rhombohedral SiInCuAl (space group R3m); ML-r2SCAN; stiffness coefficient c<sub>33</sub> 138 GPa